Estimates, from a fitted model

Columns: ML-estimated melting point [kelvins]; ML-estimated thermal conductivity [W/(m K)]
Hf6Ti3B2Os: 1991 16.8
W5Mo2: 3179 132
RbNaCaRe2O9: 1032 1.54
Gd5Sn3: 1958 1.71
CoVMoO6: 1363 2.60
RbAl2: 895 14.8
Na2O3: 724 3.00
Sn2AuI7: 518 0.403
Gd2Ta2O7: 2269 3.36
yttrium sesquiselenide: 1883 2.59
K2NaFeF6: 1072 2.60
tetragonal K9BiTe6 (I4/mcm, No. 140): 1037 0.66
BeAl2Zn2S6: 1475 3.00
ZrSnSe: 1716 14.7
TaBe12: 2007 55
ZrNiAs: 1892 8.3
ordered Mg0.75Cd0.25Cl2: 911 1.94
orthorhombic Na7Sm5S6 (Pbcn, No. 60): 1385 13.3
In2N: 945 19.1
Ta2Sn2Ge2PdSe12: 1072 0.82
Cs5S5Cl: 775 0.489
Rb2HfBr6: 1055 0.60
Cl6Rb3Y: 1045 0.95
monoclinic PCeSe3 (P2_1/c, No. 14): 1344 1.18